The numbers that follow are not calculations or measurements: all are machine-learned estimates of what the specified method would give. Some random noise has been added.

For Cu on Ga's site next to interstitial Ni in zinc-blende GaP (F-43m), the pairing energy for neutral pair from neutral constituents (positive if bound) at the ML-predicted HSE06 level of theory is 2.2 eV.
ML-predicted HSE06 | a complex of hydrogen incorporated on the oxygen sublattice and the silver interstitial in α-SnO | binding energy (neutral defects, positive if bound) | about 0.7 eV
The binding energy (positive if they attract) (between neutral defects) for Y on Mo's site next to interstitial Co in 2H-MoS2 (P63/mmc), according to ML-predicted HSE06, is 1.2 eV.
With exchange and correlation described by ML-predicted HSE06, the binding energy (positive if they attract) (between neutral defects) for a Ge-for-W substitution neighboring Nb at an interstitial site in 2H-WSe₂ (P6₃/mmc, #194) is about 3.75 eV.
Result for a substitutional silicon atom in the interfacial region of Ni3Si/Ge(110) (remark: an idealized interface), ML-predicted r²SCAN level, dopant segregation energy (best interface site relative to the semiconductor interior, negative if the interface is preferred): -0.19 eV.
Within ML-predicted HSE06, the binding energy of the added interstitial for the iron interstitial added to a complex of one vacancy and four Se on adjoining lattice sites in diamond-cubic Ge (Fd-3m) (remark: all defects neutral) comes to 1.3 eV.
Method: ML-predicted r²SCAN; property: segregation energy (minimum dopant energy over interface sites minus its energy within the semiconductor); structure: tin on a host lattice site at the interface of CuAl2 (relaxed from COD 9012196) on Si(100) (remark: an idealized interface); value: -0.5 eV.
We consider an extra boron atom between lattice sites at the plane of contact between Ti2In5 and Si(100) (remark: an idealized interface), for which the ML-predicted r²SCAN dopant segregation energy (best interface site relative to the semiconductor interior, negative if the interface is preferred) is -4.0 eV.
Within ML-predicted r²SCAN, the segregation energy (final minus initial energy as the dopant leaves the semiconductor interior for the best interface site) for substitutional zinc on the Si site where BaGe6 (relaxed from COD 4341768) meets Si(100) (remark: an idealized interface) comes to -2.1 eV.
